Output of a DFT surrogate for possibly hypothetical materials:

According to ML-r2SCAN, Ag8Sb4AuF26 in I-43d, No. 220 has a predicted band gap of 0.00 eV.
According to an ML model of a dielectric-dependent hybrid + SOC, the junction between YScO3 and BaZrO3, (001) orientation, at the in-plane lattice constant of LaYO3 (remark: this method failed a lab check) has a hole barrier from the first layer into the second of 0.38 eV.
At the ML-r2SCAN+rVV10 level, the (001) surface of V3GaC in Pnma shows a work function of 4.12 eV.
According to ML-r2SCAN+rVV10 with HSE06 band edges, tetragonal AgGaSe2(110) covered by hexagonal Mg(10-10) (remark: this method failed a lab check) has an electron barrier of 0.07 eV.